Rough figures, taken from calculations and perturbed at random

At the approximate HSE06 level, the C_O–Li_i center in monoclinic gallium oxide (remark: the host may rearrange around C_O–Li_i(+3); the host may rearrange around C_O(+2)) shows an Eb (C_O^•• + Li_i^• -> (C_O-Li_i)^•••, positive = bound) of -0.62 eV.